| Crystal | Symmetry | System | Theory | Remark | Result |
|---|---|---|---|---|---|
| PdSb/Ge(110) | - | - | ML-DFT (r2SCAN) | - | interfacial energy 0.57 J m-2 |
| Yb4Y4ZrMnN6 | I4/mmm | - | ML-DFT (r2SCAN) | - | modulus of rigidity (G) 77 GPa |
| bilayer FeI2 | - | - | ML-r²SCAN+rVV10 | this method failed a lab check | ideal work of separation 0.216 J m-2 |
| La3CuS5 | P63/mcm | (10-12)-oriented surface, from the bulk band edges | ML-r²SCAN+rVV10 | - | valence band maximum below the vacuum level 4.40 eV |
| HfZr3O8 | P1 | point defect Nb_Hf | ML-hybrid DFT (HSE06) | further charges may be stable | trap level Et − Ev (+1/0) 3.68 eV |
| ScAu3Se4O2 | R-3 | - | ML-DFT (r2SCAN) | - | mh 1.19 m0 |
| Ag5AsO4 | Cmc21 | (110) surface | ML-r²SCAN+rVV10 | - | surface formation energy 0.66 J m-2 |
| Sm2Gd3Cu9Ag6O15 | P-1 | at 300 K | ML-DFT (r2SCAN) | - | phonon thermal conductivity of the isotopically pure crystal 1.90 W/(m·K) |
| Hf2Cu/BP(001) | - | - | ML-r²SCAN with HSE06 band edges | this method failed a lab check | electron injection barrier 0.82 eV |
| KGdO2 | R-3m | (10-14)-oriented surface, from the bulk band edges | ML-r²SCAN+rVV10 | - | valence band maximum below the vacuum level 4.22 eV |
| Ca6Au5Bi | Cmmm | (101)-oriented surface | ML-DFT (r2SCAN) | - | work function φ 2.97 eV |
| Fe(ClSO4)2 | P21/c | - | ML-r²SCAN+U and HSE06 | - | static k value 5.20 |
| SrY2NiO5 | Immm | - | ML-DFT (r2SCAN) | - | modulus of rigidity (G) 72 GPa |
| BaCaZnTe3 | Pnma | - | ML-DFT (r2SCAN) | - | bulk modulus 32.1 GPa |
| CsKGe2As2 | P3m1 | - | ML-hybrid DFT (HSE06) | - | predicted band-gap energy 0.84 eV |
| Cs2Zn3Se4 | P4/n | - | ML-hybrid DFT (HSE06) | - | predicted band-gap energy 3.00 eV |
| ZrO2 with a PtRh metal gate | - | - | ML-DFT (r2SCAN) | a learned potential made the glass | work of separation with slabs frozen at the interface geometry 1.64 J m-2 |
| Mg2P2Se6 | R-3 | point defect N_Se, in the growth that favours it most | ML-r²SCAN+rVV10 with HSE06 band edges | further charges may be stable | formation energy for EF in the middle of the band gap 1.61 eV |
| Y2LaInO | P4/mmm | - | ML-r²SCAN+rVV10 | - | predicted band-gap energy 0.00 eV |
| Hg2Cd5Mg2Te3S6 | I-4m2 | - | ML-r²SCAN+rVV10 | - | formation energy -0.74 eV/atom |
| Cs(NH3)2I | C2/c | - | ML-r²SCAN+rVV10 | - | predicted band-gap energy 4.21 eV |
| Ti3AlC2/InAlAs2(001) | - | - | ML-DFT (r2SCAN) | - | interfacial energy -0.47 J m-2 |
| SrCuF6 | C2/m | - | ML-DFT (r2SCAN) | - | electron effective mass 4.0 m0 |
| ZrO2 with a crystalline HfYC2 metal gate | - | - | ML-DFT (r2SCAN) | a learned potential made the glass | work of separation with slabs frozen at the interface geometry 4.25 J m-2 |
| K2In2AsP3 | C2 | - | ML-r²SCAN+rVV10, quasi-harmonic to first order | - | average linear CTE at 300 K (r2SCAN) 15.5 ×10⁻⁶ K⁻¹ |
| MgZn3Se4 | Pmn21 | - | ML-r²SCAN+rVV10 | - | bulk modulus 63 GPa |
| Rb2PtC2 | P-3m1 | - | ML-hybrid DFT (HSE06) | - | high-frequency dielectric constant ε∞ 5.44 |
| Ba0.5Ca0.5Zr0.5Hf0.5O3/Sr0.5Pb0.5ZrO3 on SrHf0.75Sn0.25O3(001) | - | - | an ML model of a dielectric-dependent hybrid+SOC | this method failed a lab check | ΔEv (Ba0.5Ca0.5Zr0.5Hf0.5O3 relative to Sr0.5Pb0.5ZrO3) -1.38 eV |
| CoSi2(111)–ML SnS interface | - | - | ML-r²SCAN+rVV10 with HSE06 band edges | this method failed a lab check | electron injection barrier 1.32 eV |
| AsSr3 | Pm-3m | - | ML-DFT (r2SCAN) | - | predicted band-gap energy 0.00 eV |
| Pt(111) on Mg-ended KMgF3(001) (cubic perovskite structure) | - | - | ML-r²SCAN+rVV10 with HSE06 band edges | - | electron injection barrier 5.72 eV |
| SrMgBeF6 | P-31c | - | ML-DFT (r2SCAN) | - | bulk modulus 72 GPa |